Machine-learning estimates, not calculations

4H-SiC (space group P63mc), nearest-neighbour pair of the C vacancy and substitutional Hf on the C site; estimated HSE06; binding energy for all-neutral constituents: 2.42 eV
zinc-blende GaAs, Ge on Ga's site next to O on As's site; surrogate HSE06; binding energy (attraction positive) for Ge_Ga(+1) + O_As(+1) → Ge_Ga–O_As(+2): -0.28 eV
Y3Al5O12, N on O moving with a neighbouring V_O [+3], garnet; ML-r2SCAN; migration barrier: 1.3 eV
rutile SnO2 (space group P42/mnm), substitutional Ca on the Sn sublattice beside B in place of one Sn atom; ML-estimated HSE06; equilibrium binding energy at the conduction band's bottom: -0.25 eV